# ML estimates (not first-principles results)

| compound | symmetry | theory | Δn(λ → ∞) |
|---|---|---|---|
| CaO3Ti | No. 9 | ML-r2SCAN shifted to the HSE06 gap | 0.072 |
| F6KRh | No. 148 | ML-r2SCAN shifted to the HSE06 gap | 0.069 |
| Br6KSb | No. 84 | ML-r2SCAN+rVV10 shifted to the HSE06 gap | 0.0212 |
| Li2MnO6Si2 | No. 43 | ML-r2SCAN+U shifted to the HSE06 gap | 0.0098 |
| BBrGaN5Sr5 | No. 1 | ML-r2SCAN shifted to the HSE06 gap | 0.111 |
| LaO3Y | No. 74 | ML-r2SCAN shifted to the HSE06 gap | 0.066 |
| LiCu(WO4)(OH) | P21/m | ML-r2SCAN shifted to the HSE06 gap | 0.077 |
| H5N3O4S | No. 2 | ML-r2SCAN+rVV10 shifted to the HSE06 gap | 0.093 |
| B2K2O10Se3 | No. 12 | ML-r2SCAN shifted to the HSE06 gap | 0.123 |
| BeFeInO4 | No. 74 | ML-r2SCAN+U shifted to the HSE06 gap | 0.058 |
| BrCaI2Rb | No. 123 | ML-r2SCAN+rVV10 shifted to the HSE06 gap | 0.029 |
| Ra2S4SnSr | No. 74 | ML-r2SCAN+rVV10 shifted to the HSE06 gap | 0.0227 |
| V8SiGeO24 | C2/m | ML-r2SCAN shifted to the HSE06 gap | 0.132 |
| In5As3S3 | Pmm2 | ML-r2SCAN shifted to the HSE06 gap | 0.045 |
| Cl3HgTl | No. 61 | ML-r2SCAN+U shifted to the HSE06 gap | 0.075 |
| MgSb4Te7 | No. 164 | ML-r2SCAN+rVV10 shifted to the HSE06 gap | 0.50 |